ML estimates for materials that may not exist (not first-principles results):

1. melt-quenched amorphous P6S82Se12: ML-r²SCAN+rVV10 (remark: a learned potential made the glass) density 2.26 g/cm³
2. BaTi0.75Ge0.25O3/YInO3 on SrTiO3(001): an ML model of a dielectric-dependent hybrid+SOC (remark: this method failed a lab check) electron barrier from the first layer into the second 1.53 eV
3. amorphous HfO2 with a NbTa overlayer: ML-r²SCAN (remark: a learned potential made the glass; this method failed a lab check) effective work function 3.74 eV
4. Zn2AlSbSe2 in Imm2: ML-r²SCANh (remark: without LO-TO splitting) highest zone-center phonon frequency 367 cm⁻¹
5. NiP3/GaAs(110) Schottky contact: ML-r²SCAN with HSE06 band edges (remark: this method failed a lab check) electron barrier 0.60 eV
6. KH3Cl4 in R-3c: ML-r²SCAN shear modulus 4.18 GPa
7. Cu2TiSe3 in C2/m, Fe on the Cu site (FeCu): ML-r²SCAN with HSE06 band edges (remark: further charges may be stable) transition level above valence band (0/-1) 0.79 eV
8. In5GeSe4 in I4/m, (110)-oriented surface: ML-GGA-PBEsol work function 4.16 eV
9. melt-quenched amorphous Sb18Ge25Te57: ML-r²SCAN+rVV10 (remark: a learned potential made the glass) formation energy 0.04 eV/atom
10. Hf2Pt2AsSb in I-42d: ML-r²SCAN hole mass 0.53 m_e
11. interface of ZnxCd1−xSe (x = 0.4375) with In0.4375Ga0.5625As0.8125P0.1875 on a (001) AlAs0.25Sb0.75 substrate: ML-HSE06+SOC (remark: this method failed a lab check) electron barrier from the first layer into the second -0.22 eV
12. rhombohedral PtTe(0001) on 1T-PdTe2(0001): ML-r²SCAN+rVV10 (remark: this method failed a lab check) work of separation 0.50 J/m²
13. Sr3Ir(CN)3 in P63/m: ML-r²SCAN static dielectric constant 11.8
14. cubic SrTiO3(110)/orthorhombic SrBi2Ta2O9(100) heterojunction: ML-r²SCAN+rVV10 with HSE06 band edges valence offset (film less substrate) 0.15 eV
15. FeMoN2 in P63/mmc, Fe and Mo on each other's sites, charge: 0: ML-r²SCAN energy to exchange two nearby atoms 2.19 eV
16. H13C12NO2F in P-1: ML-r²SCAN electronic permittivity by r2SCAN 2.77